Learned estimates of DFT results for real and hypothetical materials (not simulated directly):

We ran ML-r2SCAN meta-GGA on TiNi on top of Ga2AsP (001) and found that its interface energy is 0.1 J/m². We ran ML-HSE06 + SOC on Al0.0625Ga0.9375As0.5625Sb0.4375/In0.8125Al0.1875As0.6875Sb0.3125 (substrate: GaSb(001)) (remark: this method failed a lab check) and found that its conduction band step from the first layer to the second layer is -0.1 eV. We ran ML-r2SCAN meta-GGA on amorphous ZrO2 covered by crystalline Ta3VN4 (remark: a learned potential made the glass; this method failed a lab check) and found that its metal gate effective work function is 3.8 eV. When MoSc on amorphous ZrO2 is calculated with ML-r2SCAN meta-GGA (remark: a learned potential made the glass; this method failed a lab check), the metal gate effective work function is 3.6 eV.